Surrogate-model predictions

| Crystal | Symmetry | Case | Method | Result |
|---|---|---|---|---|
| hexagonal SiC | #186 | vanadium hopping between interstitial positions, 4H, net charge 0 | ML-DFT (r2SCAN) | migration barrier 2.68 eV |
| CdTe | - | diffusing Mo interstitials, q = +1, zinc-blende | ML-r2SCAN | migration enthalpy 0.81 eV |
| Ga2O3 | - | Se interstitial carrying total charge 0, β-phase | ML-predicted r2SCAN | long-range migration barrier 0.33 eV |
| silicon | - | substitutional Li on the Si sublattice diffusing with a Si vacancy in the -1 charge state | ML-predicted r2SCAN | migration enthalpy 1.58 eV |